formula  theory  remark  band offset CBM(AlAs0.0625Sb0.9375) − CBM(InAs) [eV]
InAs/AlSb0.9375As0.0625 heterojunction grown on InP(001)  ML-HSE06+SOC  this method failed a lab check  1.06